Surrogate-model predictions

Q: What does estimated r2SCAN give for interstitial Si diffusion in zinc-blende GaP (charge state +2)?
A: The migration barrier is 1.05 eV.

Task: estimate the ML-r2SCAN result for O-vacancy-assisted migration of O-site P in wurtzite ZnO (charge state -1).
Answer: migration barrier 2.85 eV

Q: What does surrogate r2SCAN give for interstitial vanadium diffusion in zircon-type HfSiO4 (charge state 0)?
A: The migration barrier is 0.76 eV.

Task: estimate the ML-predicted HSE06 result for As-vacancy-assisted migration of As-site O in zinc-blende AlAs (charge state -2).
Answer: migration barrier 2.72 eV